## Pt₉CoHf₂ (P4/mmm, no. 123)
ML-revTPSS results
predicted E_gap: 0.00 eV